# Machine-learning estimates

When orthorhombic Cs₂GeS₃ [Cmce] is calculated with ML-r²SCAN (remark: without LO-TO splitting), the top optical phonon is 433 cm-1.
When triclinic C₆H₁₃Cl₂NO [P1̄] is calculated with ML-r2SCAN+rVV10, the hole mass is 9.0 m_e.
We ran ML-r²SCAN on CaZr4O4 [P2/m] and found that its estimated band gap is 0.00 eV.
When Ti₀.₇₆Si₀.₁₅Ta₀.₀₉O₁.₄₃₇N₀.₄₀₅ glass is calculated with ML-r2SCAN+rVV10 (remark: a learned potential made the glass), the formation energy is -2.81 eV/atom.